{"formula": "melt-quenched amorphous GeSeS (atomic ratio Ge:Se:S = 20:25:55)", "xc": "ML-r2SCAN+D3", "remark": "a learned potential made the glass", "formation energy [eV atom⁻¹]": -0.1}